According to ML-DFT (r2SCAN), the (001) face of NiSnTm (No. 62) has a WF of 3.55 eV.
According to ML-r2SCAN+rVV10 with HSE06 band edges, Be(0001) on BN(0001) (layered boron nitride structure) has a φ_Bn of 4.17 eV.
According to ML-r2SCAN+rVV10, Na2O (Fm-3m) (at 300 K) has a lattice thermal conductivity without isotope scattering of 11.1 W/(m·K).
At the ML-DFT (r2SCAN) level, Sr2RhHfGa6 (P-1) shows a plasma energy of 2.84 eV.
According to ML-DFT (r2SCAN), MgTi6N (P-1) has a bulk modulus K of 107 GPa.
At the ML-DFT (r2SCAN) level, CaPt on top of HfO2, with 7 interfacial O atoms per nm² (remark: a learned potential made the glass) shows an unrelaxed W_ad of 3.14 J/m².
According to ML-DFT (r2SCAN), Ba2Ca3Sr (No. 69) has an estimated band-gap energy of 0.00 eV.
According to ML-DD-RSH-CAM, N on Se's site in Ag2Al2Se3S (C2) (remark: further charges may be stable) has a transition level ε(0/1−) measured from the VBM of 0.61 eV.
According to ML-hybrid DFT (HSE06), Mn2S8Si3 (No. 12) has a high-frequency relative permittivity of 6.09.
At the ML-r2SCAN+U level, Cl4OV2 (No. 9) shows an estimated band-gap energy of 1.22 eV.
According to ML-DFT (r2SCAN), CaAgAu2 (Pmmn) has a resistivity ρ at 300 K of 10.5 micro-ohm cm.
According to ML-DFT (r2SCAN), the (100) face of BeNi2Sc3 (No. 213) has a r2SCAN-calculated hydrogen adsorption energy ΔE_H of -1.08 eV.
At the ML-DFT (r2SCAN) level, FeNi2Sn (No. 225) shows a bulk modulus K of 167 GPa.
According to ML-r2SCAN+U, CeCr2CsO8 (No. 12) has a hole eff. mass of 22.3 mₑ.
According to ML-r2SCAN+rVV10 with HSE06 band edges, P213 CoSi(100) on P42/mnm MgF2(110) (remark: this method failed a lab check) has a φ_Bn of 2.62 eV.
At the ML-HSE06+SOC level, GaSb/InP0.5625Sb0.4375 on InP(110) (remark: this method failed a lab check) shows a VBO (GaSb − InP0.5625Sb0.4375) of 0.40 eV.
At the ML-r2SCAN+rVV10 with HSE06 band edges level, Pb (111) on ilmenite-structured ZnTiO3 (0001) shows a φ_Bn of 1.83 eV.
According to ML-r2SCAN+rVV10, SnO2 (100) [P42/mnm] deposited on AlScP2 (112) [P-4m2] [zincblende (110)] (remark: this method failed a lab check) has an interfacial work of separation of 2.06 J/m².
According to ML-DFT (r2SCAN), amorphous 48.9BaO–40SiO2–11.1La2O3 (mol%) (remark: a learned potential made the glass) has an ε(0) of 13.8.
At the ML-DFT (r2SCAN) level, the (111) surface of Ba2CuIn3 (Fmmm) shows a surface energy of 0.53 J/m².
According to ML-r2SCAN+rVV10, amorphous Y0.92Al0.08O0.629N0.581 (remark: a learned potential made the glass) has an energy of formation of -2.66 eV/atom.
At the ML-DFT (r2SCAN) level, CsO8Se2Tl (No. 148) shows a bulk modulus K of 22.6 GPa.
At the ML-DFT (r2SCAN) level, Lu7O24VY8 (No. 2) shows an estimated band-gap energy of 1.09 eV.
According to ML-DFT (r2SCAN), B2Ni2Tb (No. 15) has a bulk modulus K of 173 GPa.
According to ML-DFT (r2SCAN), AlPtSi (No. 129) has a bulk modulus K of 160 GPa.
At the ML-r2SCAN+rVV10 with HSE06 band edges level, Pt (111) on rutile-structured SnO2 (101) shows a φ_Bn of 0.47 eV.
At the ML-DFT (LDA) level, the (01-18) face of Al4FeIr2 (No. 166) shows a WF of 4.91 eV.
At the ML-r2SCAN+rVV10 level, amorphous 44.8SiO2–21.7B2O3–18.2Na2O–15.4ZrO2 (mol%) (remark: a learned potential made the glass) shows a modulus of elasticity of 49.3 GPa.
At the ML-DFT (r2SCAN) level, La10Sb3Te3 (No. 189) shows a resistivity ρ at 300 K of 65 micro-ohm cm.
At the ML-r2SCAN+rVV10 level, the neutral point defect V(S) in BiGaS5Ti (No. 25) (S-rich) shows a defect formation energy of 1.12 eV.
According to ML-r2SCAN+rVV10 with HSE06 band edges, Dy2O3 (110) [Ia-3] contacted by CoSi (100) [P213] (remark: this method failed a lab check; 4f levels left out) has a φ_Bn of 1.97 eV.
At the ML-r2SCAN and r2SCAN+rVV10 level, BaCa4Te5 (No. 4) shows a high-frequency relative permittivity of 5.86.